Estimates, from a fitted model

# ML-estimated bandgap [eV]; ML-estimated high-frequency dielectric constant; ML-estimated Debye temperature Θ_D [K]; ML-estimated enthalpy of formation from the elements [eV/atom]; ML-estimated coefficient of linear thermal expansion [10⁻⁶/K]
K2CdGeSe4 (Pmn21), 2.5, 5.1, 180, -0.9, 26.1
Pb0.2Se0.8I2 (P63mc), 1.5, 7.7, 110, -0.11, 30.7
Cd3Ge3P3N11, 3.2, 4.6, 510, -0.35, 4.3
Ag2S0.8Au0.2, 1.0, 9, 160, -0.07, 20.7
InCrSe3O9, 3.3, 3.7, 300, -1.3, 16.2
AuBr3O9, 2.7, 3.9, 190, -0.01, 32.7
Sr0.2Ba0.8SeO4 (P21/c), 5.0, 2.9, 300, -2.0, 18.4
NaIrO2 (R-3m), 1.9, 5.6, 390, -1.2, 10.9